Properties predicted by machine learning (not simulated directly)

[ML-HSE06] tetragonal RaIn4Se7(101) surface (#128), from the bulk band edges: valence band maximum below the vacuum level = 6.06 eV
[ML-r2SCAN+rVV10] glassy Ta0.42Hf0.35Al0.23O2.095 (remark: a learned potential made the glass): ρ = 7.56 g/cc
[ML-r2SCAN] triclinic HgRh2O4 (#1): r2SCAN-BTE orientationally averaged lattice thermal conductivity at room temperature in the isotopically pure limit = 7.1 W/m·K
[ML-r2SCAN] amorphous Ta45Al32Si23 oxide (remark: a learned potential made the glass): ΔE_form = -2.98 eV atom⁻¹
[ML-r2SCAN+rVV10] Td-WTe2/single-layer Sb2Te3 junction: rigid work of separation = 0.26 J/m2
[ML-r2SCAN with HSE06's shift] glassy Sn0.07Ge0.23Se0.7 (remark: a learned potential made the glass; this method failed a lab check): estimated Tauc gap = 1.51 eV
[ML-r2SCAN+rVV10] Ce(001)/Ti-ended Ti2AlN(0001) (211 MAX structure) stack (remark: this method failed a lab check): ideal work of separation (W_sep) = 3.25 J/m2
[ML-HSE06 with spin-orbit coupling where it matters, over all directions] orthorhombic TlGaO2 (#65), carriers: electrons: me* = 0.38 mₑ
[ML-r2SCAN with HSE06's shift] glassy Ge0.22Si0.27Te0.51 (remark: a learned potential made the glass; this method failed a lab check): estimated Tauc gap = 0.81 eV
[ML-r2SCAN+rVV10] Ag3Bi3MnSe8 (R-3m), (0001) surface: work function φ = 5.00 eV
[ML-r2SCAN+rVV10] Zr3NiP2 (Pnma), (101) surface: surface energy per unit area = 2.08 J/m2
[ML-r2SCAN with HSE06 band edges] Ti2N on 3C-SiC(100) (remark: this method failed a lab check): electron barrier height = 0.37 eV
[ML-r2SCAN] glassy Ta0.42Ti0.25W0.19Zr0.14O2.4 (remark: a learned potential made the glass): εs = 18.9
[ML-r2SCAN+rVV10] tetragonal ordered Al2Ge0.5Sn0.5Te (#82): heat of formation = -0.20 eV atom⁻¹
[ML-r2SCAN with HSE06's shift] amorphous Sb42Ge9Te30S19 (remark: a learned potential made the glass; this method failed a lab check): estimated Tauc gap = 0.61 eV
[ML-r2SCAN] Sc3CoC4 on InAs(110): interfacial energy per unit area (γ_int) = -0.13 J/m2
[an ML model of a dielectric-dependent hybrid + spin-orbit coupling] LaAl0.75Lu0.25O3/KNbO3 on SrZr0.5Ti0.5O3(001) (remark: this method failed a lab check): ΔEc (KNbO3 relative to LaAl0.75Lu0.25O3) = -3.20 eV
[ML-r2SCAN with hybrid band edges] film of Ga2Zr2O7 on single-layer MoS2 (remark: a learned potential made the glass; this method failed a lab check): ΔEc (barrier for electrons) = 1.52 eV
[ML-r2SCAN+rVV10] HfSiS/single-layer PdS2 junction: rigid work of separation = 0.29 J/m2
[ML-HSE06] AcScSb2 (Pmmn): estimated energy gap = 0.00 eV
[ML-r2SCAN+rVV10 with HSE06 band edges] Au(001)/LiF(110) (rock salt structure) stack: electron barrier height = 6.49 eV
[ML-r2SCAN] Te impurity in Ru at T = 850 K: ΔG_seg (bulk → GB) = -1.00 eV
[an ML model of a dielectric-dependent hybrid + spin-orbit coupling] junction between Na0.5K0.5NbO3 and PbSn0.5Zr0.5O3, coherently strained to (001)-oriented NdGaO3 (remark: this method failed a lab check): ΔEc (PbZr0.5Sn0.5O3 relative to K0.5Na0.5NbO3) = 0.87 eV
[ML-HSE06] tetragonal NaGd2Sc3Si2O12 (#142): estimated energy gap = 5.56 eV
[ML-r2SCAN with HSE06 band edges] TiSb2 on O-terminated diamond(111) (remark: this method failed a lab check): electron barrier height = 3.36 eV
[ML-r2SCAN] hexagonal TiBeC (#194): estimated energy gap = 0.00 eV
[ML-r2SCAN+rVV10] glassy Bi0.46Ta0.42Ti0.12O1.98 (remark: a learned potential made the glass): elastic modulus (E) = 70 GPa
[ML-r2SCAN+D3] glassy Ge0.15Si0.31Sb0.06S0.48 (remark: a learned potential made the glass): ΔE_form = -0.32 eV atom⁻¹
[ML-r2SCAN] orthorhombic CeVRh (#74): estimated energy gap = 0.00 eV
[ML-r2SCAN+rVV10 with HSE06 band edges] hexagonal W3Te2Se4 (#187), Ta substitutional on W, under the most favorable growth conditions for the defect (remark: further charges may be stable): midgap formation energy = -0.35 eV
[ML-r2SCAN+rVV10 with HSE06 band edges] Al(110)/single-layer SnS2 junction (remark: this method failed a lab check): electron barrier height = 0.89 eV
[ML-r2SCAN+rVV10 with HSE06 band edges] La2TiO5(001) on InP(111)A, lattice match 2: ΔEv (La2TiO5 relative to InP) = -2.62 eV